Sc3Si4Bi3 (P2/m) was studied in ML-r²SCAN+rVV10, where its imaginary part of the dielectric constant due to interband transitions at 0.75 eV equals 45.
C12H16CoN6O2S2 (P-1) was studied in ML-r²SCAN+rVV10, where its d ln M/d ln V equals 0.0.
Within ML-r2SCAN, Mg6Cu3Pt3RhW (P4mm) is found to have a volume-normalized absorption cross section of a small nanosphere in water (700–1350 nm) of 3.8 μm²/μm³.
Within ML-r²SCAN+U and HSE06, ZnO(OH) (Pnma) is found to have a Δn of 0.07.
Within ML-r2SCAN, CsRbF3 (C2/m) is found to have an average volume per atom of 23 Å³/atom.
Within ML-r2SCAN, UCr6As4 (P-6m2) is found to have a largest sphere-integrated spin magnetic moment of 3.1 μ_B.
ZnZr4N5 (C2/m) was studied in ML-r2SCAN, where its DOS at the Fermi level equals 0.23 per eV per atom.
Within ML-r2SCAN, BeSe (P6_3mc) is found to have a magnetic moment of 0.00 μB per atom.
Within ML-r2SCAN, Tl2MgSiO4 (Pc) is found to have an elastic constant C44 of 17 GPa.
BaMg16Al12 (I-43m) was studied in ML-r2SCAN, where its DOS at the Fermi level equals 0.34 per eV per atom.
Within ML-r2SCAN, Sr2NiV3 (Pmm2) is found to have an imaginary part of the dielectric constant due to interband transitions at 1 eV of 24.
Within ML-r2SCAN, Ti5CrFe2 (I4/mmm) is found to have a reflectance dip wavelength of 507 nm.
Cs5LiZnTe2Se2S2 (P-1) was studied in ML-r²SCAN+rVV10 and r²SCAN, where its IR intensity of the most intense mode equals 321 km/mol.
Within ML-r2SCAN, NiSi15(PN2)8N16 (P1) is found to have an average volume per atom of 11 Å³/atom.
Within ML-r2SCAN, Li2SnF6 (P42/mnm) (at 300 K) is found to have a lattice contribution to the thermal diffusivity of 0.9 mm²/s.
Within ML-r2SCAN, Sc4GeS2 (C2/m) is found to have an average volume per atom of 20 Å³/atom.